A fitted model's guesses for possibly hypothetical materials (not first-principles results).

When SrRhSb (Pnma) is calculated with ML-r²SCAN, the transverse sound velocity is 2.1 km/s.
When Ba3HfPd8 (R3m) is calculated with ML-r²SCAN, the transverse sound velocity is 1.7 km/s.
When Ag4Cu (I4/m, #87) is calculated with ML-r²SCAN, the transverse sound velocity is 1.7 km/s.
When Ti6PtAg (I4/mmm, #139) is calculated with ML-r²SCAN, the transverse sound velocity is 2.7 km/s.
When Rb2TeS3 (P21/c, #14) is calculated with ML-r2SCAN+rVV10, the transverse sound velocity is 1.5 km/s.
When Y6IrO12 (Pma2, #28) is calculated with ML-r²SCAN, the transverse sound velocity is 3.4 km/s.
When HfTaSi (I4/mmm, #139) is calculated with ML-r²SCAN, the transverse sound velocity is 2.5 km/s.
When Ba2Ca21Mg7Tl2O33 (Pmn21, #31) is calculated with ML-r²SCAN, the transverse sound velocity is 3.9 km/s.
When CaScF5 (C2/c) is calculated with ML-r²SCAN, the transverse sound velocity is 3.4 km/s.
We ran ML-r²SCAN on Y3In5S12 (P21/m, #11) and found that its transverse sound velocity is 2.4 km/s.
We ran ML-r²SCAN on Be2GeSiAs4 (I-4) and found that its transverse sound velocity is 3.7 km/s.
We ran ML-r²SCAN on Pa4GaAsSi2 (P-421m) and found that its transverse sound velocity is 2.4 km/s.
When SrAu4 (Ccce, #68) is calculated with ML-r²SCAN, the transverse sound velocity is 1.20 km/s.
We ran ML-r²SCAN on BaSr5Si3 (Cmcm, #63) and found that its transverse sound velocity is 2.3 km/s.
When CeRuSi2 (P-1) is calculated with ML-r²SCAN, the transverse sound velocity is 3.2 km/s.
When CaAl2(P2O7)2 (P-1) is calculated with ML-r²SCAN, the transverse sound velocity is 4.6 km/s.
When TaNbPt6 (R-3m, #166) is calculated with ML-r²SCAN, the transverse sound velocity is 2.3 km/s.
When K3VO3C (P21/m, #11) is calculated with ML-r²SCAN, the transverse sound velocity is 2.5 km/s.
When Mg8V2Sn (C2/m) is calculated with ML-r²SCAN, the transverse sound velocity is 3.1 km/s.
When Y7HfMg7ZnIn21Ga3 (I4mm, #107) is calculated with ML-r²SCAN, the transverse sound velocity is 2.2 km/s.
When TiMnCr2O6 (P-1, #2) is calculated with ML-r2SCAN+U, the transverse sound velocity is 4.3 km/s.
When Zr4TaCu3Ge4C (P4mm, #99) is calculated with ML-r²SCAN, the transverse sound velocity is 3.3 km/s.
When Li2MoSe4 (Pnma, #62) is calculated with ML-r2SCAN+rVV10, the transverse sound velocity is 1.7 km/s.
We ran ML-r²SCAN on Th11Sn10 (I4/mmm, #139) and found that its transverse sound velocity is 2.0 km/s.